Estimated by a model fitted to DFT

garnet Y3Al5O12, interstitially diffusing Cu in the 0 charge state
functional: ML-estimated r2SCAN
rate-limiting migration barrier: 0.31 eV

wurtzite GaN, interstitial C as a nearest neighbour of F occupying one N site
functional: surrogate HSE06
binding energy for F_N(+1) + C_i(0) → F_N–C_i(+1): 2.34 eV

3C-SiC (F-43m), Be_C-N_C pair
functional: ML-predicted HSE06
neutral complex dissociation energy: 2.16 eV

bulk 2H-WSe2, complex of a C atom occupying a Se site and K replacing a W atom
functional: surrogate HSE06
binding energy associated with C_Se(0) + K_W(0) → C_Se–K_W(0): 1.58 eV

ZnTe (F-43m), interstitial chromium diffusion, zinc-blende, charge +2
functional: ML-HSE06
diffusion barrier: 0.78 eV

polar orthorhombic HfO2, Lu replacing a Hf atom next to an extra, interstitial Cu atom
functional: ML-HSE06
complex binding energy, Lu_Hf(-1) + Cu_i(-3) → Lu_Hf–Cu_i(-4): -0.02 eV

w-AlN, nearest-neighbor pair of W on the Al site and substitutional B on the Al sublattice
functional: ML-estimated HSE06
remark: shallow levels aren't counted
thermodynamic charge transition level (-1/-2) from the valence band: 5.35 eV

zinc-blende ZnSe (F-43m), Cl_Se-Be_i complex
functional: ML-HSE06
charge-conserving binding energy for Cl_Se(+1) + Be_i(0) → Cl_Se–Be_i(+1): 0.41 eV

ZrO2, +2 state of the interstitial Ge atom, monoclinic
functional: estimated r2SCAN
activation energy for migration: 2.91 eV

corundum (Al2O3), Ga on O's site next to S on O's site
functional: surrogate HSE06
remark: shallow levels aren't counted
+3/+1 level relative to the VBM: 2.82 eV

bixbyite In2O3 (Ia-3), Ca at a site normally held by In immediately neighbouring substitutional Mo on the In site
functional: surrogate HSE06
binding energy (positive if they attract) (Ca_In(-1) + Mo_In(+2) → Ca_In–Mo_In(+1)): 0.97 eV

bulk hexagonal BN, B on N's site next to Sb on B's site
functional: surrogate HSE06
binding energy of the pair in charge state -2: 2.52 eV

zinc-blende InP (F-43m), nearest-neighbor pair of Zr replacing an In atom and substitutional Ti on the In sublattice
functional: estimated HSE06
neutral-state association energy: 0.01 eV

hexagonal La2O3, Ga in place of one O atom next to W at a La site
functional: surrogate HSE06
binding energy associated with Ga_O(+3) + W_La(+3) → Ga_O–W_La(+6): -0.01 eV

cubic GaP, nearest-neighbor pair of molybdenum on the gallium site and an indium atom occupying a gallium site
functional: surrogate HSE06
remark: shallow levels aren't counted
+2/+1 ionization level above the VBM: 0.33 eV

rhombohedral LaAlO3, 1NN complex of Cl at a site normally held by O with substitutional Li on the La site
functional: ML-estimated HSE06
binding energy for Cl_O(+1) + Li_La(-2) → Cl_O–Li_La(-1): 1.25 eV

Ge, -1 state of H_Ge + V_Ge complex, diamond-cubic
functional: estimated HSE06
diffusion barrier: 1.49 eV

CdTe, Be_Cd–V_Cd pair in charge state -2, zinc-blende
functional: ML-estimated r2SCAN
migration barrier: 1.56 eV

W (Im-3m), C migration by the vacancy mechanism, bcc, on W's site, paired with a vacancy of W
functional: ML-predicted r2SCAN
migration barrier: 1.88 eV

hafnon, HfSiO4, interstitial H atom directly beside the La_Si substitutional defect
functional: surrogate HSE06
binding energy in the neutral charge state: 5.68 eV

GaAs (F-43m), S migration by the vacancy mechanism, zinc-blende, on As's site, paired with a vacancy of As, charge 0
functional: ML-predicted HSE06
activation energy for migration: 2.6 eV

alpha-quartz SiO2 (P3221), nearest-neighbour configuration of Mg on the Si sublattice and Li on the Si sublattice
functional: ML-predicted HSE06
remark: shallow levels aren't counted
transition level above valence band (-1/-2): 3.78 eV

diamond cubic elemental silicon, complex of substitutional germanium and a vanadium interstitial defect
functional: surrogate DFT-HSE06
binding energy Eb (isolated defects minus complex) for (Ge_Si–vanadium_i)^{•} formed from Ge_Si^{×} + vanadium_i^{•}: 0.06 eV

wurtzite ZnO, complex of an extra, interstitial hydrogen atom and a nickel interstitial
functional: surrogate HSE06
binding energy (positive if they attract) (H_i(+1) + Ni_i(+1) → H_i–Ni_i(+2)): -0.42 eV

SiGe (F-43m), Cr migration by the interstitial mechanism, ordered zinc-blende, charge +2
functional: ML-r2SCAN
migration energy: 0.8 eV

InGaZnO4 (P2/m), Ba replacing an In atom paired with the Ga vacancy, an ordered alloy
functional: ML-predicted HSE06
remark: shallow levels aren't counted
transition level above valence band (-1/-3): 2.18 eV

2H-WS2 (P63/mmc), one Ca atom in place of a host W atom with C at an interstitial site as its nearest neighbour
functional: estimated HSE06
Fermi-level-dependent binding energy at the conduction band's bottom: 0.79 eV

BAs (F-43m), Cr on interstitial sites [+1], zinc-blende
functional: ML-r2SCAN
hopping barrier for long-range diffusion: 2.12 eV

Si2N2O (Cmc21), P_Si substitutional defect with a single Ti atom replacing Si as its nearest neighbour
functional: ML-estimated HSE06
remark: shallow levels aren't counted
(-1/-2) level measured from the valence band maximum: 5.33 eV

monoclinic Ga2O3, As_O-F_O complex
functional: ML-estimated HSE06
remark: shallow levels aren't counted
transition level for +4/+2 relative to the VBM: 1.37 eV

GeO2, Ca on interstitial sites, q = +2, rutile
functional: ML-predicted r2SCAN
migration barrier: 0.45 eV

C (Fd-3m), Pd on C's site next to interstitial Li
functional: surrogate HSE06
binding energy of the 0 complex: 2.89 eV